Estimates, from a fitted model

ML-estimated bandgap [eV]
Cu2NiO3 = 1.40
KBaF3 = 10.03
cubic Ag3SH (Pm-3m, No. 221) = 1.43
Ga2HgOs2Se8 = 1.00
P6Cu11O26 = 2.77
Al0.15In0.85CuSe2 = 1.17
Sb2Se0.8S2.2 = 1.46
CsPb0.2Sn0.8I3 = 1.28
RbCuHfS3 = 1.62
P0.23C0.77 = 2.25
MnClO = 2.06
Rb2SnI2Cl4 = 2.40
BaO0.94F0.06 = 4.45
Eu6GdScSi3O15 = 2.56
NaMn2DyBr2O3 = 3.57
Co1.5Rh1.5O4 = 1.88
Ag3S7Sb3Tl2 = 1.89
PtBr (platinum monobromide) = 1.22
K0.7Tl0.3AgSe = 1.21
CuBiMnO3 = 1.77
Sr0.1Cd0.9Se = 1.88
CsPH3 = 3.89
MnTeP2O7 = 3.80
Cs1.97Rb0.03PdC2 = 2.88